Surrogate-model predictions

Q: What does ML-predicted HSE06 give for Be on In's site next to W on In's site in c-In2O3?
A: The binding energy (positive if they attract) (Be_In(-1) + W_In(+3) → Be_In–W_In(+2)) is 1.45 eV.